ML-r2SCAN gives the (10-10) face of MnGe14PdPt5 (P-3m1) a WF of 4.58 eV. ML-HSE06+SOC predicts that the Al0.875Ga0.125As0.625P0.375/SiGe (Ge fraction 0.75) heterojunction grown on GaAs(001) (remark: this method failed a lab check) has an Ec(Si0.25Ge0.75) - Ec(Al0.875Ga0.125As0.625P0.375) of 0.11 eV. ML-r2SCAN, quasi-harmonic to first order predicts that Sc2ZnPt2 (C222) has a direction-averaged linear expansion coefficient αL(300 K) computed with the r2SCAN functional of 11.3 ppm/K. ML-r2SCAN with HSE06's shift gives amorphous Hf43W30Al27 oxide (remark: a learned potential made the glass; this method failed a lab check) a predicted Tauc-plot optical bandgap of 4.23 eV. ML-r2SCAN+rVV10 with HSE06 band edges predicts that a film of Zn(0001) on Ta2O5(100) (B-type pentoxide type) has an electron Schottky barrier of 0.41 eV. ML-r2SCAN gives CdSr2TiO5 (P4/ncc) a modulus of rigidity of 42.3 GPa. ML-r2SCAN predicts that Li3Y3Mg2ZnF18 (F222) has an average electron effective mass of 0.70 m0. ML-r2SCAN+rVV10 gives P4_2/mnm TaO2(100) on Fm-3m TiC(100) (remark: this method failed a lab check) a separation work of 1.81 J m⁻². ML-r2SCAN+D4 gives the (100) surface of Zr7P4 (C2/m) a specific surface energy of 1.85 J m⁻². ML-r2SCAN gives the (110) face of CsYO2 (C2/c) a specific surface energy of 0.38 J m⁻². ML-r2SCAN+rVV10 predicts that monolayer MoSe2 on ZrC(100) has an unrelaxed work of separation W_sep of 0.56 J m⁻². ML-HSE06 on a learned potential's paths gives calcium diffusion via vacancies in Ca4YbO(AlO3)3 (Cm) (ion charge: 2, path: the easiest) a barrier height for migration of 1.10 eV. ML-r2SCAN gives NbRh deposited on N-terminated diamond(100) a specific interface energy γi of 2.70 J m⁻². ML-r2SCAN on a learned potential's paths predicts that cobalt diffusion via vacancies in Co2C (dicobalt carbide) (I4/mcm) (path: the easiest) has a barrier height for migration of 1.52 eV. ML-r2SCAN predicts that Rb18Zr3RhO5 (Amm2) has an αV/3 at room temperature of 26.1 ppm/K. ML-r2SCAN+D4 predicts that Np2Cr2C3 (Pnnm) has a K0 of 149 GPa. ML-r2SCAN+rVV10 gives CsNaSn6Sb3P3 (P-1) an isotropic average of the lattice thermal conductivity tensor at room temperature without isotopic disorder (phonon Boltzmann equation, r2SCAN meta-GGA) of 0.75 W/mK. ML-r2SCAN+rVV10 with HSE06 band edges predicts that single-layer BiOCl contacted by Ir(100) (remark: this method failed a lab check) has an electron Schottky barrier of -0.01 eV. ML-r2SCAN+rVV10 predicts that F/O site exchange in Ba4(CO3)F6·H2O (P2_1/m) (charge: 0) has a close anti-site pair energy of 2.07 eV. ML-HSE06+SOC predicts that the AlAsSb (Sb fraction 0.9375)/In0.375Al0.625As0.375Sb0.625 heterojunction grown on InAs(110) (remark: this method failed a lab check) has an Ec(In0.375Al0.625As0.375Sb0.625) - Ec(AlAs0.0625Sb0.9375) of -0.24 eV. ML-r2SCAN, quasi-harmonic to first order gives Hf7Zr7TiPdO32 (P212121) a direction-averaged linear expansion coefficient αL(300 K) computed with the r2SCAN functional of 7.7 ppm/K. ML-HSE06 predicts that Ag2HgGeSe2S2 (P1) has a predicted band gap of 1.23 eV. ML-r2SCAN gives Sc3CPN (P-3m1) a Drude plasma energy ħΩ_p of 3.77 eV. ML-r2SCAN predicts that ReO3 deposited on O-terminated diamond(100) has a specific interface energy γi of -2.86 J m⁻².